Machine-learning estimates, not calculations

Formula	Theory	Remark	Work of separation [J/m²]
RuAl<sub>2</sub>(001) (Fddd) covered by BeTe(110) (F-43m)	ML-predicted r2SCAN+rVV10	-	1.14
P-3m1 Ti2O(0001) on P63mc ZnS(0001)A	ML-predicted r2SCAN+rVV10	this method failed a lab check: work of separation	2.43
MoP<sub>2</sub>(021) (Cmc2<sub>1</sub>) covered by Ti(0001) (P6<sub>3</sub>/mmc)	ML-predicted r2SCAN+rVV10	-	4.25
CaZrO<sub>3</sub>(100) (Pnma) covered by BiFeO<sub>3</sub>(11-20) (R3c)	ML-predicted r2SCAN+rVV10	-	2.81
GaAs(100) (F-43m) covered by V(110) (Im-3m)	ML-predicted r2SCAN+rVV10	this method failed a lab check: work of separation	3.32
HgIn(10-14) (R-3m) covered by AuSn(10-11) (P6<sub>3</sub>/mmc)	ML-predicted r2SCAN+rVV10	-	1.4
MgF<sub>2</sub>(110) (P4<sub>2</sub>/mnm) covered by ZrSe<sub>3</sub>(001) (P2<sub>1</sub>/m)	ML-predicted r2SCAN+rVV10	-	0.22
BaSrTi<sub>2</sub>O<sub>6</sub>(110) (I4mm) [perovskite (100)] covered by YPt<sub>3</sub>(100) (Pm-3m)	ML-predicted r2SCAN+rVV10	this method failed a lab check: work of separation	2.91
Ga<sub>3</sub>PO<sub>7</sub>(11-20) (R3m) covered by KO(110) (Cmce)	ML-predicted r2SCAN+rVV10	-	1.57
I4/mmm Pt2Si(101) on R-3m Ti5Al2C3(0001)	ML-predicted r2SCAN+rVV10	-	4.39
PtSn(10-11) (P6<sub>3</sub>/mmc) covered by LiPd(10-10) (P-6m2)	ML-predicted r2SCAN+rVV10	-	2.66
TaB(010) (Cmcm) covered by Ru(10-10) (P6<sub>3</sub>/mmc)	ML-predicted r2SCAN+rVV10	-	6.05
Pr<sub>2</sub>O<sub>2</sub>S(01-11) (P-3m1) covered by NbAs(001) (I4<sub>1</sub>md)	ML-predicted r2SCAN+rVV10	this method failed a lab check: work of separation	1.63
Ca<sub>2</sub>Sn(100) (Pnma) covered by BeSiN<sub>2</sub>(010) (Pna2<sub>1</sub>)	ML-predicted r2SCAN+rVV10	-	1.64
Pnma CaTiO3(100) on Pnma LaGaO3(100)	ML-predicted r2SCAN+rVV10	-	2.83
Rh(111) (Fm-3m) covered by Fe<sub>3</sub>Si(111) (Fm-3m)	ML-predicted r2SCAN+rVV10	-	4.67
P4/nmm TmOI(001) on Cmce BaSiN2(010)	ML-predicted r2SCAN+rVV10	-	0.42
Pt<sub>2</sub>Ge<sub>3</sub>(100) (Pnma) covered by NbN(100) (Fm-3m)	ML-predicted r2SCAN+rVV10	-	1.87
Sm(0001) (P6<sub>3</sub>/mmc) covered by Ti(10-10) (P6<sub>3</sub>/mmc)	ML-predicted r2SCAN+rVV10	-	2.9
Ba<sub>3</sub>Nb<sub>2</sub>O<sub>8</sub>(0001) (R-3m) covered by Cu<sub>2</sub>GeTe<sub>3</sub>(101) (Imm2)	ML-predicted r2SCAN+rVV10	this method failed a lab check: work of separation	0.38
Xe(111) (Fm-3m) covered by KNdS<sub>2</sub>(0001) (R-3m)	ML-predicted r2SCAN+rVV10	-	0.13
P6/mmm BaAg5(0001) on P4132 Nb3Al2C(100)	ML-predicted r2SCAN+rVV10	-	2.37
HfB<sub>2</sub>(10-11) (P6/mmm) covered by MgPd(111) (Pm-3m)	ML-predicted r2SCAN+rVV10	-	2.99
Bi(0001) (R-3m) covered by VB(010) (Cmcm)	ML-predicted r2SCAN+rVV10	-	2.09
Fm-3m SrS(100) on I-42m Cu2CdGeTe4(001)	ML-predicted r2SCAN+rVV10	-	0.64
Fm-3m Ir(111) on Fd-3m LiGa(100)	ML-predicted r2SCAN+rVV10	-	3.37
PbF<sub>2</sub>(111) (Fm-3m) covered by YbIn(110) (Pm-3m)	ML-predicted r2SCAN+rVV10	this method failed a lab check: work of separation	1.16
Ta<sub>2</sub>C(0001) (P-3m1) covered by LaMg<sub>2</sub>(111) (Fd-3m)	ML-predicted r2SCAN+rVV10	-	3.18
SrTiN<sub>2</sub>(001) (P4/nmm) covered by HgCdTe<sub>2</sub>(100) (P-4m2) [zincblende (110)]	ML-predicted r2SCAN+rVV10	-	0.5
BeS(100) (F-43m) covered by AlF<sub>3</sub>(01-12) (R-3c)	ML-predicted r2SCAN+rVV10	-	1.51
CeO<sub>2</sub>(111) (Fm-3m) covered by ScSi(001) (Cmcm)	ML-predicted r2SCAN+rVV10	this method failed a lab check: work of separation	1.89
Fd-3m MgCu2(110) on P3221 SiO2(01-11)	ML-predicted r2SCAN+rVV10	this method failed a lab check: work of separation	2.09